Learned estimates of DFT results for real and hypothetical materials (not first-principles results)

When P6_3mc InN(11-20) on Fm-3m PbS(111) is calculated with ML-r2SCAN+rVV10 (remark: this method failed a lab check), the work of separation is 0.84 J/m². When R-3m Sb2Te3(0001) on P213 RuSi(100) is calculated with ML-r2SCAN+rVV10 (remark: this method failed a lab check), the work of separation is 1.30 J/m². We ran ML-r2SCAN+rVV10 on P6_3/mmc Zr(10-10) on Pm-3m ScAl3(100) (remark: this method failed a lab check) and found that its work of separation is 3.37 J/m². When R-3 MnTiO3(0001) on Cmcm BaPdS2(110) is calculated with ML-r2SCAN+rVV10 (remark: this method failed a lab check), the work of separation is 0.96 J/m². When P-62m CaAgP(10-10) on P2_1/c Ba2Bi2O5(100) is calculated with ML-r2SCAN+rVV10 (remark: this method failed a lab check), the work of separation is 1.08 J/m². We ran ML-r2SCAN+rVV10 on P6/mmm AlB2(0001) on Fm-3m Na2Se(111) (remark: this method failed a lab check) and found that its work of separation is 0.42 J/m². We ran ML-r2SCAN+rVV10 on Pbam Pb3O4(100) on P4/nmm Ba2OTe(001), fit 2 (remark: this method failed a lab check) and found that its work of separation is 0.51 J/m². When Pbca HfO2(001) on Pnma Ca3SiO(001) is calculated with ML-r2SCAN+rVV10 (remark: this method failed a lab check), the work of separation is 1.25 J/m². When P6_3/mcm Nb5N6(0001) on Fm-3m Ar(111) is calculated with ML-r2SCAN+rVV10 (remark: this method failed a lab check), the work of separation is 0.24 J/m². We ran ML-r2SCAN+rVV10 on Fm-3m NaCl(100) on F-43m TiCoSb(110) (remark: this method failed a lab check) and found that its work of separation is 0.53 J/m². When Pm-3m Ti3AlC(100) on P4/nmm ThOS(001) is calculated with ML-r2SCAN+rVV10 (remark: this method failed a lab check), the work of separation is 1.75 J/m². When P-43m Cu3VSe4(110) on R-3c FeBO3(0001) is calculated with ML-r2SCAN+rVV10 (remark: this method failed a lab check), the work of separation is 0.73 J/m². When Fm-3m PbS(110) on P21/m Zn3Mo2O9(10-2) is calculated with ML-r2SCAN+rVV10 (remark: this method failed a lab check), the work of separation is 0.58 J/m². We ran ML-r2SCAN+rVV10 on Cmcm TiSi2(010) on P-3m1 ZrSe2(0001), fit 2 (remark: this method failed a lab check) and found that its work of separation is 1.27 J/m². When Pnma BiCuS2(001) on 4H SiC(10-10) is calculated with ML-r2SCAN+rVV10 (remark: this method failed a lab check), the work of separation is 1.86 J/m². When R3m BaTiO3(11-20) on P63/mmc Ru(10-11) is calculated with ML-r2SCAN+rVV10 (remark: this method failed a lab check), the work of separation is 1.82 J/m². When R-3m Cs2O(0001) on R-3m KDyS2(10-14) is calculated with ML-r2SCAN+rVV10 (remark: this method failed a lab check), the work of separation is 0.18 J/m². When P-3m1 Tm2O2S(0001) on P4/nmm PaAs2(001) is calculated with ML-r2SCAN+rVV10 (remark: this method failed a lab check), the work of separation is 0.89 J/m². We ran ML-r2SCAN+rVV10 on I4/m Ta4N5(001) on Fm-3m Al(100) (remark: this method failed a lab check) and found that its work of separation is 1.69 J/m². We ran ML-r2SCAN+rVV10 on R-3m B13C2(0001) on P-3m1 SrMg2Sb2(10-11) (remark: this method failed a lab check) and found that its work of separation is 1.44 J/m². We ran ML-r2SCAN+rVV10 on R-3m NaHF2(01-12) on I-42d CuInSe2(110) (remark: this method failed a lab check) and found that its work of separation is 0.32 J/m². We ran ML-r2SCAN+rVV10 on C2/c BiVO4(010) on P3_121 B2O3(01-11) (remark: this method failed a lab check) and found that its work of separation is 0.79 J/m². When P4/mmm K2PtCl4(201) on Immm Rb2PtS2(001) is calculated with ML-r2SCAN+rVV10 (remark: this method failed a lab check), the work of separation is 0.42 J/m². We ran ML-r2SCAN+rVV10 on Pmmn RuB2(100) on P6_3/mmc Pm(0001) (remark: this method failed a lab check) and found that its work of separation is 3.69 J/m². When P213 CoSi(100) on I41/amd Sn(110) is calculated with ML-r2SCAN+rVV10 (remark: this method failed a lab check), the work of separation is 1.91 J/m². We ran ML-r2SCAN+rVV10 on P6/mmm TaB2(0001) on P6_3/mmc Be(10-10), fit 2 (remark: this method failed a lab check) and found that its work of separation is 4.53 J/m². We ran ML-r2SCAN+rVV10 on Pnma Ru2Si(001) on Pnma Co2Si(001), fit 3 (remark: this method failed a lab check) and found that its work of separation is 4.46 J/m². We ran ML-r2SCAN+rVV10 on P-4m2 Ga2AsP(100) [zincblende (110)] on I-42d CuAlS2(110), fit 2 (remark: this method failed a lab check) and found that its work of separation is 1.34 J/m². When Fm-3m SrSe(100) on C2/m AlNbO4(001), fit 2 is calculated with ML-r2SCAN+rVV10 (remark: this method failed a lab check), the work of separation is 0.43 J/m². When Pnna SnWO4(010) on Fm-3m Cu(100) is calculated with ML-r2SCAN+rVV10 (remark: this method failed a lab check), the work of separation is 1.00 J/m². We ran ML-r2SCAN+rVV10 on F-43m BN(100) on Fm-3m SnF3(100) (remark: this method failed a lab check) and found that its work of separation is 1.77 J/m². When P-43m Cu3NbSe4(110) on Pm-3m BaSnO3(110) is calculated with ML-r2SCAN+rVV10 (remark: this method failed a lab check), the work of separation is 0.99 J/m².